Estimated by a model fitted to DFT

Within ML-predicted r2SCAN+rVV10, a film of Pd(111) on ruthenium diboride-type OsB$_2$(110) (remark: this method has passed no lab check, and failed one on pairs that react) is found to have a work of interfacial separation per unit area of 3.91 J/m².